Estimates only: a machine-learned model predicted what each named method would give, and no value below is a calculation or measurement. Some random noise has been added.

The best-site segregation energy (interface minus semiconductor interior) obtained with ML-predicted r2SCAN for Bi occupying one Si site in the interfacial region of Zr2Si/SiGe(110) (remark: an idealized interface) is -1.64 eV.
ML-predicted r2SCAN predicts the segregation energy (negative when the best interface site is more stable than a site inside the semiconductor) for Ga substituting for Si at the YSb/Si(111) interface (remark: an idealized interface) to be -1.1 eV.
Result for the Co_i defect in the interfacial region of Ni3Si (Cu3Au type)/SiGe(001) (remark: an idealized interface), ML-predicted r2SCAN level, dopant segregation energy: -2.8 eV.
For the F interstitial sitting between the amorphous Mg0.8Al0.2O1.1 film and the Si(001) surface (remark: an idealized interface; a learned potential made the glass), we find the ML-predicted r2SCAN minimum segregation energy (interface minus semiconductor interior, at the most favourable site) to be -2.1 eV.
